Estimates for ideal, clean interfaces

* P63/mmc Nb2GaC(0001) on I4/mcm Pt3Ge(211): ML-predicted r²SCAN+rVV10 work of separation 5.1 J/m²